A fitted model's guesses for possibly hypothetical materials (not simulated directly)

When Y3Fe4Ir2Os in R3m is calculated with ML-r2SCAN, the plasma frequency ωp is 2.06 eV.

When Ga0.75Al0.25P/GaP0.875As0.125, pseudomorphic on GaAs(001) is calculated with ML-HSE06 with spin–orbit coupling (remark: this method failed a lab check), the conduction band step from Al0.25Ga0.75P to GaAs0.125P0.875 is 0.10 eV.

We ran ML-HSE06 on orthorhombic Sr4BiSbO8 in Cmmm, no. 65 and found that its optical permittivity ε_opt is 3.91.

We ran ML-r2SCAN+rVV10 on glassy S-P-Te-As (19 at.% P, 18 at.% Te and 5 at.% As, balance S) (remark: a learned potential made the glass) and found that its density ρ is 3.08 g/cm^3.

We ran ML-PBEsol on tetragonal sodium gold oxide Na4Au2O in I4/mmm, no. 139 and found that its electron-phonon resistivity at 300 K is 22.3 micro-ohm cm.

When ZrNiGe2 in Cmcm is calculated with ML-r2SCAN, the plasma frequency ωp is 3.34 eV.

When monoclinic Sr3Zn2SnGe2B4O16 (11-1) in P2/c, no. 13 is calculated with an ML model of the study of adsorption in HSE06 (starting from r2SCAN's structures), the ΔE_H* (HSE06) is 0.39 eV.

When rhombohedral SbMg2ScO6 in R3, no. 146 is calculated with ML-r2SCAN, the optical permittivity ε_opt is 3.65.

We ran ML-r2SCAN on monoclinic Ca2ZnAsN in P21/m, no. 11 and found that its total (electronic + ionic) dielectric constant is 17.7.

When trigonal Ga2S3 (gallium sesquisulfide) in P321, no. 150 is calculated with ML-vdW-DF3-opt2, the estimated E_gap is 1.57 eV.

When cubic calcium tin oxide Ca6SnO8 in Fm-3m, no. 225 is calculated with ML-r2SCAN, quasi-harmonic to first order, the direction-averaged linear expansion coefficient αL(300 K) computed with the r2SCAN functional is 10.6 ppm/K.

We ran ML-r2SCAN+U on YCr(PO4)2 in P-3 and found that its effective mass of electrons is 10.6 m₀.